Rough figures, taken from calculations and perturbed at random.

The value we adopt for the approximate HSE06+SOC valence band offset ΔEv (positive if lower in In0.375Ga0.625N) of the Al0.625In0.375N/Ga0.625In0.375N heterojunction, pseudomorphic on In0.375Ga0.625N(0001) (remark: this method failed a lab check: barrier for holes) is about -0.3 eV.
Modelling the Ga0.625Al0.375As/AlP0.4375As0.5625 heterojunction, pseudomorphic on GaAs(001) with approximate HSE06+SOC, one finds that the valence band offset ΔEv (positive if lower in AlAs0.5625P0.4375) is about 0.79 eV.
Within approximate HSE06+SOC, the valence band offset ΔEv (positive if lower in AlAs0.4375P0.5625) for the GaP0.4375As0.5625/AlP0.5625As0.4375 heterojunction, pseudomorphic on GaAs(001) comes to about 0.69 eV.
Approximate HSE06+SOC valence band offset ΔEv (positive if lower in Cd0.125Mg0.875Se) for Hg0.3125Zn0.5Mg0.1875Se/Cd0.125Mg0.875Se on InP(110): 0.60 eV.
Next is BaTiO3/Ba0.5Sr0.5HfO3 on Ba0.5Ca0.5HfO3(001), where approximate dielectric-dependent hybrid+SOC puts the valence band offset ΔEv (positive if lower in Ba0.5Sr0.5HfO3) at about 0.8 eV.
The approximate HSE06+SOC functional places the valence band offset ΔEv (positive if lower in AlAs0.8125P0.1875) for the AlAs/AlP0.1875As0.8125 heterojunction, pseudomorphic on AlP0.6875Sb0.3125(001) at about -0.1 eV.
The short answer is that the approximate HSE06+SOC valence band offset ΔEv (positive if lower in Si0.875Ge0.0625Sn0.0625) for Si0.71875Ge0.28125/Si0.875Ge0.0625Sn0.0625 on Si(001) is 0.13 eV.
The approximate dielectric-dependent hybrid+SOC functional places the valence band offset ΔEv (positive if lower in β-Al0.75Ga1.25O3) for the β-Ga0.5Al1.5O3/β-Ga1.25Al0.75O3 heterojunction, pseudomorphic on β-Al0.25Ga1.75O3(010) (remark: this method failed a lab check: barrier for holes) at -0.09 eV.
Property: valence band offset ΔEv (positive if lower in InP); system: the In0.6875Ga0.3125As0.0625P0.9375/InP heterojunction, pseudomorphic on InP(110); approximate HSE06+SOC value: about 0.0 eV.
The valence band offset ΔEv (positive if lower in Al0.5625Ga0.4375As0.0625Sb0.9375) obtained with approximate HSE06+SOC for AlSb/Al0.5625Ga0.4375As0.0625Sb0.9375 on GaSb(001) is about -0.1 eV.
Applied to the KTaO3/YScO3 heterojunction, pseudomorphic on LaGaO3(001), approximate dielectric-dependent hybrid+SOC gives the valence band offset ΔEv (positive if lower in YScO3) as -0.4 eV.
The entry for the Mg0.8125Cd0.1875S/Mg0.9375Hg0.0625S heterojunction, pseudomorphic on GaAs(001) records the approximate HSE06+SOC valence band offset ΔEv (positive if lower in Hg0.0625Mg0.9375S) as about -0.02 eV.
Note that the approximate HSE06+SOC valence band offset ΔEv (positive if lower in InSb) for the Mg0.4375Cd0.5625Te/InSb heterojunction, pseudomorphic on InSb(110) is -0.9 eV.
